Estimates for ideal, clean interfaces

[ML-estimated r2SCAN+rVV10] Pnma PbBr2(100) on P63/mmc InSe(0001): work of separation per unit area = 0.1 J m-2
[ML-estimated r2SCAN+rVV10] Pnma TiSi(210) on P63/mmc BaAgSb(10-10) (remark: this method failed a lab check: work of separation): work of separation per unit area = 1 J m-2
[ML-estimated r2SCAN+rVV10] film of monoclinic copper germanium selenide (010) on tetragonal zinc silicon arsenide (110): work of separation per unit area = 1.5 J m-2
[ML-estimated r2SCAN+rVV10] film of hexagonal yttrium diboride (112̄0) on cubic gold(100): work of separation per unit area = 2.9 J m-2
[ML-estimated r2SCAN+rVV10] film of tetragonal Nb₃Si(110) on cubic potassium sulfide (110) (remark: this method failed a lab check: work of separation): work of separation per unit area = 1.2 J m-2
[ML-estimated r2SCAN+rVV10] film of hexagonal tantalum diboride (101̄2) on rhombohedral nickel subsulfide (213̄1): work of separation per unit area = 2.5 J m-2
[ML-estimated r2SCAN+rVV10] film of hexagonal hafnium(101̄1) on cubic potassium hexafluorosilicate (111) (remark: this method failed a lab check: work of separation): work of separation per unit area = 0.4 J m-2
[ML-estimated r2SCAN+rVV10] film of trigonal magnesium antimonide (0001) on trigonal Ge₂As₂Te₅(0001): work of separation per unit area = 0.4 J m-2
[ML-estimated r2SCAN+rVV10] film of cubic TmTl(111) on hexagonal sodium antimonide (101̄0) (remark: this method failed a lab check: work of separation): work of separation per unit area = 1 J m-2
[ML-estimated r2SCAN+rVV10] P3121 IrGe4(0001) on P6422 TaSi2(0001): work of separation per unit area = 3 J m-2
[ML-estimated r2SCAN+rVV10] film of cubic YRh₂(110) on orthorhombic Zr₂Se(100): work of separation per unit area = 2.6 J m-2
[ML-estimated r2SCAN+rVV10] silver(001)/cuprous oxide (111) (cuprite type) (remark: this method failed a lab check: a work of adhesion's change between two substrates): interface separation energy = 1.7 J m-2